Estimated by a model fitted to DFT

Q: What does ML-estimated r²SCAN+rVV10 give for magnesium(0001)/beryllium(10-10)?
A: The work of separation per unit area is 1.93 J/m^2.

Task: estimate the ML-estimated r²SCAN+rVV10 result for PaIr3(111)/YNi2(111).
Answer: work of separation per unit area 3.82 J/m^2

Task: estimate the ML-estimated r²SCAN+rVV10 result for PdCoO2(01-15)/palladium(100).
Answer: work of separation per unit area 2.82 J/m^2

Q: What does ML-estimated r²SCAN+rVV10 give for V2B3(010)/V3S(100)?
A: The work of separation per unit area is 4.48 J/m^2.

Q: What does ML-estimated r²SCAN+rVV10 give for Im-3m Na(110) on I4/mcm Hf2Ge(101)?
A: The work of separation per unit area is 1.01 J/m^2.

Task: estimate the ML-estimated r²SCAN+rVV10 result for P42/mnm TaO2(110) on P6/mmm BaAg5(0001).
Answer: work of separation per unit area 1.16 J/m^2

Q: What does ML-estimated r²SCAN+rVV10 give for Pm-3m ScPd3(110) on P-6m2 NbN(10-11)?
A: The work of separation per unit area is 3.71 J/m^2.

Task: estimate the ML-estimated r²SCAN+rVV10 result for triiron aluminide (110)/SrNbO3(100).
Answer: work of separation per unit area 2.54 J/m^2